Pb(111) on top of NbN(001) (rock salt structure) by ML-r2SCAN+rVV10 (remark: this method failed a lab check) => work of separation 1.05 J/m²
Y3SiIr6O2 (space group P4/mmm) by ML-DFT (r2SCAN) => bulk modulus 208 GPa
amorphous aluminum silicon strontium oxide (Al0.58Si0.24Sr0.18O1.53) by ML-DFT (r2SCAN) (remark: a learned potential made the glass) => estimated gap with tail states 4.23 eV
La2RuAgN (space group P4/mmm, tetragonal) by ML-DFT (r2SCAN) => shear modulus 41.9 GPa
gallium bismuthide (GaBi) (space group Pmmm, orthorhombic), (021) facet by ML-DFT (r2SCAN) => work function 4.15 eV
single-layer PdS2 on a Rh(111) electrode by ML-r2SCAN+rVV10 => unrelaxed work of separation 2.08 J/m²
Mg2BeSbAs (space group P3m1, trigonal), temperature: 300 by ML-DFT (r2SCAN) => mean lattice thermal conductivity with one isotope of each element at 300 K by the Boltzmann equation in r2SCAN 2.73 W/(m K)
Ag5GaS4 (space group P21/m, monoclinic), (10-1) facet by ML-DFT (r2SCAN) => ionization potential 5.44 eV